Estimated by a model fitted to DFT

When cubic MgSe (100) covered by cubic CdSe (100) is calculated with estimated r2SCAN+rVV10, the work of separation is 0.38 J/m². We ran estimated r2SCAN+rVV10 on hexagonal NiSb (10-10) covered by orthorhombic SrSn (001) and found that its work of separation is 1.34 J/m². We ran estimated r2SCAN+rVV10 on rhombohedral LiNbO₃ (11-20) covered by hexagonal Hf (0001) (remark: this method failed a lab check: work of separation) and found that its work of separation is 3.07 J/m². When orthorhombic BaPbO₃ (121) covered by cubic Na (110) is calculated with estimated r2SCAN+rVV10 (remark: this method failed a lab check: work of separation), the work of separation is 2.11 J/m². When cubic PbS (110) covered by cubic TiRu (110) is calculated with estimated r2SCAN+rVV10 (remark: this method failed a lab check: work of separation), the work of separation is 2.45 J/m². We ran estimated r2SCAN+rVV10 on the K (110)/AlF₃ (11−20) interface (remark: this method failed a lab check: a work of adhesion's change between two substrates) and found that its work of separation is 0.58 J/m². We ran estimated r2SCAN+rVV10 on Fm-3m NaH(100) on R-3m B6O(01-12) and found that its work of separation is 1.54 J/m². When tetragonal Rb₂HgO₂ (001) covered by orthorhombic CaSnO₃ (010) is calculated with estimated r2SCAN+rVV10, the work of separation is 1.51 J/m². When Pm-3m LaMg(100) on P4/mbm Hf3Ge2(111) is calculated with estimated r2SCAN+rVV10, the work of separation is 2.36 J/m². When the NiAl (110)/Al-terminated AlB₂ (0001) interface is calculated with estimated r2SCAN+rVV10 (remark: this method has passed no lab check, and failed one on pairs that react), the work of separation is 2.87 J/m². We ran estimated r2SCAN+rVV10 on hexagonal MgMoN₂ (0001) covered by cubic HoTl (110) (remark: this method failed a lab check: work of separation) and found that its work of separation is 2.5 J/m². When trigonal TiTe₂ (0001) covered by orthorhombic Ag₃Sn (100) is calculated with estimated r2SCAN+rVV10, the work of separation is 0.66 J/m².